Machine-learning estimates, not calculations

- Cu3Al(100) deposited on dititanium oxide (0001): estimated r²SCAN+rVV10 work of separation 3.96 J/m^2
- P63/mmc Hf3Al3C5(0001) on P4/mmm Ba2Nb5O9(001): estimated r²SCAN+rVV10 work of separation 2.22 J/m^2
- PdCoO2(01-12) deposited on platinum diarsenide (110): estimated r²SCAN+rVV10 (remark: this method failed a lab check: work of separation) work of separation 1.58 J/m^2
- HoTl(110) deposited on potassium bromide (110): estimated r²SCAN+rVV10 (remark: this method failed a lab check: work of separation) work of separation 0.55 J/m^2
- dinickel boride (101) deposited on SrZn2As2(10-11): estimated r²SCAN+rVV10 (remark: this method failed a lab check: work of separation) work of separation 2.12 J/m^2
- Bi3Se4(0001) deposited on trititanium aluminide (0001): estimated r²SCAN+rVV10 work of separation 2.92 J/m^2
- gallium(001) deposited on gallium arsenide (110): estimated r²SCAN+rVV10 (remark: this method failed a lab check: work of separation) work of separation 0.92 J/m^2
- I4/mcm Nb5Ge3(110) on P3221 SiO2(01-11): estimated r²SCAN+rVV10 (remark: this method failed a lab check: work of separation) work of separation 2.52 J/m^2
- I4/mcm Ba3TiS5(001) on Fm-3m KF(100): estimated r²SCAN+rVV10 work of separation 0.35 J/m^2
- ZrMo2(110) deposited on RbNdO2(10-14): estimated r²SCAN+rVV10 (remark: this method failed a lab check: work of separation) work of separation 1.32 J/m^2
- HfSiS(001) deposited on ruthenium dioxide (101): estimated r²SCAN+rVV10 work of separation 0.73 J/m^2
- Zr5Ge3(10-10) deposited on tetragonal barium titanate (110): estimated r²SCAN+rVV10 (remark: this method failed a lab check: work of separation) work of separation 2.58 J/m^2
- molybdenum disilicide (101) covered by rhenium(0001): estimated r²SCAN+rVV10 (remark: this method has passed no lab check, and failed one on pairs that react) work of separation 4.57 J/m^2
- Mo-ended trimolybdenum silicide (110) covered by tantalum(110): estimated r²SCAN+rVV10 (remark: this method has passed no lab check, and failed one on pairs that react) work of separation 4.87 J/m^2
- P63mc MoN(11-20) on Fm-3m Rb2S(111): estimated r²SCAN+rVV10 (remark: this method failed a lab check: work of separation) work of separation 1.03 J/m^2
- ruthenium(0001) deposited on barium selenide (100): estimated r²SCAN+rVV10 (remark: this method failed a lab check: work of separation) work of separation 1.23 J/m^2